Task: estimate the ML model of the study of a defect (r²SCAN+rVV10, against HSE06's band edges) result for the Co_{i} defect in orthorhombic Sr3Ga2N4 (Pnna) (remark: further charges may be stable).
Answer: defect formation energy at mid-gap under the most favorable growth conditions 2.47 eV

Task: estimate the ML-r²SCAN with HSE06 band edges result for O on N's site in CaCN2 (R-3m) (in the growth that favours it most) (remark: further charges may be stable).
Answer: formation energy with the Fermi level at midgap 2.28 eV

Task: estimate the ML model of the study of a defect (r²SCAN, against HSE06's band edges) result for the P_{i} defect in tetragonal Rb2SrNp2O7 (I4/mmm) (remark: further charges may be stable).
Answer: defect formation energy at mid-gap under the most favorable growth conditions 3.12 eV

Task: estimate the ML-r²SCAN with HSE06 band edges result for the H_{i} defect in monoclinic Cd2Si2As3P (C2) (in the growth that favours it most) (remark: further charges may be stable).
Answer: formation energy with the Fermi level at midgap 1.62 eV

Task: estimate the ML-r²SCAN with HSE06 band edges result for Ni on Zn's site in ZnAl10O16 (R3m) (in the growth that favours it most) (remark: further charges may be stable).
Answer: formation energy with the Fermi level at midgap 0.44 eV

Task: estimate the ML model of the study of a defect (r²SCAN, against HSE06's band edges, with one trapped carrier's self-interaction removed) result for the B_{i} defect in triclinic HfZr3O8 (P1) (remark: further charges may be stable).
Answer: defect formation energy at mid-gap under the most favorable growth conditions 0.04 eV

Task: estimate the ML-r²SCAN with HSE06 band edges result for the Ge_{Ba} defect in monoclinic BaGeP3O2N5 (P2_1/c) (in the growth that favours it most) (remark: further charges may be stable).
Answer: formation energy with the Fermi level at midgap 1.62 eV

Q: What does an ML model of the study of a defect (r²SCAN+rVV10, against HSE06's band edges) give for S on F's site in C6O2F4 (P21/c) (remark: further charges may be stable)?
A: The defect formation energy at mid-gap under the most favorable growth conditions is 1.45 eV.